Surrogate-model predictions

crystal	theory	remark	result
Sb (0001) deposited on pseudobrookite-type Ta₃N₅ (110)	ML-predicted r2SCAN+rVV10	this method failed its lab check	interfacial cleavage energy 0.48 J/m^2
orthorhombic Pt₂Ge₃ (100)/rhombohedral Ni₃Se₂ (011̄2) interface	ML-predicted r2SCAN+rVV10	-	work of separation (WoS) 1.66 J/m^2
body-centered cubic Li (100)/rhombohedral NaYS₂ (101̄4) interface	ML-predicted r2SCAN+rVV10	this method failed a lab check: work of separation	work of separation (WoS) 0.67 J/m^2
corundum-type Mg₄Nb₂O₉ (0001)/orthorhombic SnS (100) interface	ML-predicted r2SCAN+rVV10	-	work of separation (WoS) 0.55 J/m^2
tetragonal Pd₄S (110)/B2 NdZn (100) interface	ML-predicted r2SCAN+rVV10	-	work of separation (WoS) 3.8 J/m^2
hexagonal Ru₇B₃ (0001)/trigonal MgBe₂N₂ (0001) interface	ML-predicted r2SCAN+rVV10	this method failed a lab check: work of separation	work of separation (WoS) 2.48 J/m^2
orthorhombic GaO₂H (100)/β-Li₃Sb (100) interface	ML-predicted r2SCAN+rVV10	-	work of separation (WoS) 0.78 J/m^2
Cmcm Zr3AlN(001) on P-3m1 Sc2C(0001)	ML-predicted r2SCAN+rVV10	-	work of separation (WoS) 2.6 J/m^2
CsCl-type HoRh (110)/NaCl-type KI (100) interface	ML-predicted r2SCAN+rVV10	this method failed a lab check: work of separation	work of separation (WoS) 0.54 J/m^2
orthorhombic Pd₂B (110)/cubic HfRu (110) interface	ML-predicted r2SCAN+rVV10	-	work of separation (WoS) 3.57 J/m^2
t-ZrO₂ (100)/cubic BaTe (100) interface	ML-predicted r2SCAN+rVV10	-	work of separation (WoS) 0.52 J/m^2
Imm2 Cu2SnTe3(101) on P63/mmc Ti(0001)	ML-predicted r2SCAN+rVV10	-	work of separation (WoS) 2.85 J/m^2
B2 PrCd (110)/orthorhombic CoGe₂ (201) interface	ML-predicted r2SCAN+rVV10	-	work of separation (WoS) 2.48 J/m^2
Mo(110) on ZrSi2(001) (C49 structure)	ML-predicted r2SCAN+rVV10	this method has passed no lab check, and failed one on pairs that react	interfacial cleavage energy 4.02 J/m^2
P63/mmc RhTe(10-11) on Pnma NiSi(001)	ML-predicted r2SCAN+rVV10	-	work of separation (WoS) 2.73 J/m^2
monoclinic TiS₃ (001)/α-GaF₃ (0001) interface	ML-predicted r2SCAN+rVV10	-	work of separation (WoS) 0.19 J/m^2
TiAl (101) deposited on zircon-type ZrSiO₄ (101)	ML-predicted r2SCAN+rVV10	this method failed a lab check: a work of adhesion's change between two substrates	interfacial cleavage energy 1.73 J/m^2
Fd-3m MgRh2O4(111) on P63/mmc Al5C3N(0001)	ML-predicted r2SCAN+rVV10	-	work of separation (WoS) 2.16 J/m^2
cubic SrMg (111)/D0a Cu₃Al (100) interface	ML-predicted r2SCAN+rVV10	-	work of separation (WoS) 1.96 J/m^2
Pm-3m TmAu(100) on Fm-3m Yb(100)	ML-predicted r2SCAN+rVV10	-	work of separation (WoS) 2.52 J/m^2
Re (0001) deposited on B-type pentoxide-type Ta₂O₅ (100)	ML-predicted r2SCAN+rVV10	this method failed a lab check: a work of adhesion's change between two substrates	interfacial cleavage energy 1.3 J/m^2
P-3m1 NiTe2(0001) on Fm-3m Al(110)	ML-predicted r2SCAN+rVV10	-	work of separation (WoS) 0.99 J/m^2
cubic ZrRu (110)/marcasite-type OsSb₂ (010) interface	ML-predicted r2SCAN+rVV10	this method failed a lab check: work of separation	work of separation (WoS) 2.55 J/m^2
Cu (001) deposited on Mo-terminated A15-type Mo₃Si (001)	ML-predicted r2SCAN+rVV10	this method has passed no lab check, and failed one on pairs that react	interfacial cleavage energy 3.66 J/m^2